Properties predicted by machine learning (not simulated directly)

Within ML-r2SCAN+rVV10, tetragonal MnGa (001) on a trigonal La2O2S (01-11) substrate (remark: this method failed a lab check) is found to have an interface separation energy of 1.2 J m-2. Within ML-r2SCAN+rVV10, Fm-3m Rh(111) on P63/m Nb3Se4(10-10) (remark: this method failed a lab check) is found to have an interface separation energy of 2.3 J m-2. Within ML-r2SCAN+rVV10, hexagonal ZrB2 (0001) on a cubic CeO2 (111) substrate (remark: this method failed a lab check) is found to have an interface separation energy of 3.4 J m-2. Within ML-r2SCAN+rVV10, P4/nmm ZrS(001) on C2/m Ni3Sn4(001) (remark: this method failed a lab check) is found to have an interface separation energy of 1.1 J m-2. Within ML-r2SCAN+rVV10, hexagonal AuSn (10-11) on an α-B6O (10-11) substrate, fit 2 (remark: this method failed a lab check) is found to have an interface separation energy of 2.4 J m-2. hexagonal TiB2 (10-11) on a trigonal HfSe2 (0001) substrate was studied in ML-r2SCAN+rVV10 (remark: this method failed a lab check), where its interface separation energy equals 0.6 J m-2. Within ML-r2SCAN+rVV10, trigonal Rb2PtC2 (10-10) on a trigonal GaPO4 (10-10) substrate, fit 3 (remark: this method failed a lab check) is found to have an interface separation energy of 0.6 J m-2. CsCl-type ErMg (100) on a trigonal Te (10-10) substrate was studied in ML-r2SCAN+rVV10 (remark: this method failed a lab check), where its interface separation energy equals 3.5 J m-2. D019 Ti3Al (10-10) on a rhombohedral NaLuS2 (0001) substrate, fit 2 was studied in ML-r2SCAN+rVV10 (remark: this method failed a lab check), where its interface separation energy equals 0.7 J m-2. Within ML-r2SCAN+rVV10, hexagonal Li3P (0001) on a tetragonal Nb5Si3 (100) substrate (remark: this method failed a lab check) is found to have an interface separation energy of 2.1 J m-2. Within ML-r2SCAN+rVV10, trigonal SrMg2Sb2 (0001) on a fcc Cu (110) substrate, fit 4 (remark: this method failed a lab check) is found to have an interface separation energy of 1.8 J m-2. tetragonal Y2BiO2 (101) on a monoclinic Nb2O5 (111) substrate was studied in ML-r2SCAN+rVV10 (remark: this method failed a lab check), where its interface separation energy equals 1.6 J m-2. WC-type ZrTe (11-20) on a tetragonal FePt (101) substrate was studied in ML-r2SCAN+rVV10 (remark: this method failed a lab check), where its interface separation energy equals 2.6 J m-2. trigonal BaMg2Bi2 (0001) on a tetragonal CuGaSe2 (101) substrate was studied in ML-r2SCAN+rVV10 (remark: this method failed a lab check), where its interface separation energy equals 0.7 J m-2. layered perovskite Ca3Ti2O7 (100) on a cubic CdSe (110) substrate was studied in ML-r2SCAN+rVV10 (remark: this method failed a lab check), where its interface separation energy equals 0.6 J m-2. Within ML-r2SCAN+rVV10, orthorhombic Ir3Si4 (100) on a cubic Tl2PtCl6 (110) substrate (remark: this method failed a lab check) is found to have an interface separation energy of 1.1 J m-2.